Surrogate-model predictions

[ML-estimated r2SCAN+rVV10] Fm-3m Rh2P(111) on Fm-3m LiF(100) (remark: this method failed a lab check: work of separation): work of interfacial separation = 0.4 J m-2
[ML-estimated r2SCAN+rVV10] Pt(111)/N-terminated TaN(0001) (tungsten carbide structure) interface (remark: this method has passed no lab check, and failed one on pairs that react): work of separation (WoS) = 2.4 J m-2
[ML-estimated r2SCAN+rVV10] Zr(0001)/CaCO3(10−14) (calcite type) interface (remark: this method failed a lab check: a work of adhesion's change between two substrates): work of separation (WoS) = 1.1 J m-2
[ML-estimated r2SCAN+rVV10] P42/mmc PtS(101) on Pnma Sr3SiO(001): work of interfacial separation = 1.9 J m-2
[ML-estimated r2SCAN+rVV10] tetragonal TaTe4(110)/cubic SrTiO3(110) interface (remark: this method failed a lab check: work of separation): work of interfacial separation = 0.3 J m-2
[ML-estimated r2SCAN+rVV10] tetragonal TlInSe2(211)/trigonal MgBe2N2(10-11) interface: work of interfacial separation = 0.5 J m-2
[ML-estimated r2SCAN+rVV10] hexagonal AuSn(0001)/hexagonal TiB2(10-11) interface: work of interfacial separation = 2.4 J m-2
[ML-estimated r2SCAN+rVV10] rhombohedral SrNiF6(11-20)/cubic BeS(111)B interface: work of interfacial separation = 1.4 J m-2
[ML-estimated r2SCAN+rVV10] cubic ZrRh3(100)/cubic Si(111) interface (remark: this method failed a lab check: work of separation): work of interfacial separation = 5.3 J m-2
[ML-estimated r2SCAN+rVV10] Cmcm SrSn(010) on Pnma NiGe(001): work of interfacial separation = 1.5 J m-2
[ML-estimated r2SCAN+rVV10] Zr(0001) on BaO-ended BaSnO3(001) (cubic perovskite structure) (remark: this method failed a lab check: a work of adhesion's change between two substrates): work of separation (WoS) = 1.6 J m-2
[ML-estimated r2SCAN+rVV10] rhombohedral RbLaO2(0001)/hexagonal GaN(0001)A interface: work of interfacial separation = 0.6 J m-2
[ML-estimated r2SCAN+rVV10] rhombohedral YOF(01-12)/cubic ZnS(111)A interface: work of interfacial separation = 0.9 J m-2
[ML-estimated r2SCAN+rVV10] rhombohedral Ni3Se2(10-11)/rhombohedral LaCuO2(01-12) interface (remark: this method failed a lab check: work of separation): work of interfacial separation = 0.7 J m-2
[ML-estimated r2SCAN+rVV10] tetragonal ZrS(001)/cubic GeTe(100) interface (remark: this method failed a lab check: work of separation): work of interfacial separation = 0.8 J m-2
[ML-estimated r2SCAN+rVV10] Zr(0001)/LiGaO2(010) (β-NaFeO2 type) interface (remark: this method failed a lab check: a work of adhesion's change between two substrates): work of separation (WoS) = 3.4 J m-2
[ML-estimated r2SCAN+rVV10] hexagonal Pt2Ge(10-10)/rhombohedral NaInSe2(11-20) interface (remark: this method failed a lab check: work of separation): work of interfacial separation = 1.3 J m-2
[ML-estimated r2SCAN+rVV10] cubic ErMg(110)/cubic NbC(100) interface: work of interfacial separation = 2.7 J m-2
[ML-estimated r2SCAN+rVV10] rhombohedral PdCoO2(0001)/cubic Cs2ZrCl6(110) interface (remark: this method failed a lab check: work of separation): work of interfacial separation = 0.8 J m-2
[ML-estimated r2SCAN+rVV10] tetragonal Ba2ZrS4(001)/orthorhombic ZnO2H2(001) interface: work of interfacial separation = 1.3 J m-2
[ML-estimated r2SCAN+rVV10] Ce(111) on TiAl-ended Ti3AlN(111) (antiperovskite structure) (remark: this method has passed no lab check, and failed one on pairs that react): work of separation (WoS) = 2.9 J m-2
[ML-estimated r2SCAN+rVV10] orthorhombic Cu2GeTe3(010)/orthorhombic TiSi(110) interface: work of interfacial separation = 1.3 J m-2
[ML-estimated r2SCAN+rVV10] orthorhombic Ni2Si(100)/monoclinic NdB3O6(10-1) interface (remark: this method failed a lab check: work of separation): work of interfacial separation = 1 J m-2
[ML-estimated r2SCAN+rVV10] F-43m CdTe(100) on Fm-3m LaP(100): work of interfacial separation = 0.7 J m-2
[ML-estimated r2SCAN+rVV10] cubic Mg3NF3(100)/tetragonal BaHCl(101) interface: work of interfacial separation = 0.9 J m-2
[ML-estimated r2SCAN+rVV10] monoclinic Pt6Si5(001)/hexagonal HfB2(0001) interface: work of interfacial separation = 4.9 J m-2
[ML-estimated r2SCAN+rVV10] cubic Ir(110)/orthorhombic GeSe(100) interface (remark: this method failed a lab check: work of separation): work of interfacial separation = 2.8 J m-2
[ML-estimated r2SCAN+rVV10] hexagonal Ho(0001)/tetragonal MgF2(110) interface (remark: this method failed a lab check: work of separation): work of interfacial separation = 1 J m-2
[ML-estimated r2SCAN+rVV10] Fd-3m ZrMo2(111) on Fm-3m K2S(111) (remark: this method failed a lab check: work of separation): work of interfacial separation = 1.3 J m-2
[ML-estimated r2SCAN+rVV10] P6/mmm ThIr5(10-10) on P63/mmc Ti2AlC(0001): work of interfacial separation = 5.7 J m-2
[ML-estimated r2SCAN+rVV10] Pd(001)/Ti2N(101) (anti-rutile type) interface (remark: this method has passed no lab check, and failed one on pairs that react): work of separation (WoS) = 4.1 J m-2
[ML-estimated r2SCAN+rVV10] monoclinic GdNbO4(110)/cubic Ca3PN(110) interface: work of interfacial separation = 1.6 J m-2